Machine-learning estimates, not calculations

estimated r2SCAN run on corundum Al2O3, W–vacancy pair moving on the Al sublattice, 2- charge state finished: migration barrier = 2.82 eV
ML-HSE06 run on SiGe [F-43m], Ta migration by the interstitial mechanism, ordered zinc-blende, charge +4 finished: migration barrier = 1.94 eV
ML-r2SCAN run on zinc-blende AsGa, I interstitial migration, 1- charge state finished: migration barrier = 0.94 eV
surrogate r2SCAN run on rock-salt MgO, N interstitial migration, 3+ charge state finished: migration barrier = 1.28 eV
ML-estimated HSE06 run on zinc-blende GaSb, Ta interstitial migration, 1+ charge state finished: migration barrier = 1.28 eV
ML-estimated r2SCAN run on α-quartz GeO2, Mn interstitial migration, 1+ charge state finished: migration barrier = 0.31 eV
estimated HSE06 run on zinc-blende SeZn, Ti interstitial migration, 1+ charge state finished: migration barrier = 1.3 eV
ML-HSE06 run on diamond-cubic Si, Ta interstitial migration, 1- charge state finished: migration barrier = 2.19 eV
ML-predicted r2SCAN run on rock-salt CTa, Ge–vacancy pair moving on the Ta sublattice finished: migration barrier = 4.61 eV
ML-r2SCAN run on rock-salt NZr, Ge–vacancy pair moving on the Zr sublattice finished: migration barrier = 3.02 eV
estimated r2SCAN run on fluorite-type CaF2, In interstitial migration, 1+ charge state finished: migration barrier = 1.11 eV
ML-estimated r2SCAN run on tetragonal O3SrTi, Si interstitial migration, 2+ charge state finished: migration barrier = 1.23 eV
surrogate HSE06 run on zinc-blende AsB, Zr interstitial migration, 4+ charge state finished: migration barrier = 2.85 eV
surrogate HSE06 run on hexagonal La2O3, Se–vacancy pair moving on the O sublattice, 2- charge state finished: migration barrier = 3.12 eV
ML-predicted r2SCAN run on ZrSiO4 [I41/amd], Pd migration by the interstitial mechanism, zircon-type, charge 0 finished: migration barrier = 0.14 eV
surrogate r2SCAN run on fluorite-type NiSi2, Pd–vacancy pair moving on the Si sublattice finished: migration barrier = 1.78 eV
surrogate HSE06 run on zinc-blende SZn, Br interstitial migration, 1- charge state finished: migration barrier = 0.75 eV
estimated r2SCAN run on SiC [P63mc], N migration by the interstitial mechanism, 4H, charge +1 finished: migration barrier = 2.49 eV
ML-predicted r2SCAN run on ZrO2 [P42/nmc], Ti migration by the vacancy mechanism, tetragonal, on Zr's site, paired with a vacancy of Zr, charge -4 finished: migration barrier = 2.94 eV
ML-estimated HSE06 run on wurtzite OZn, La–vacancy pair moving on the Zn sublattice, 1- charge state finished: migration barrier = 1.62 eV
ML-estimated r2SCAN run on tetragonal OSn, C interstitial migration, 2+ charge state finished: migration barrier = 1.09 eV
ML-HSE06 run on zinc-blende CdTe, Se interstitial migration, 2+ charge state finished: migration barrier = 0.81 eV
ML-r2SCAN run on bixbyite O3Y2, As interstitial migration, 1+ charge state finished: migration barrier = 1.2 eV
ML-predicted HSE06 run on garnet Al5O12Y3, Ga interstitial migration, 1- charge state finished: migration barrier = 0.67 eV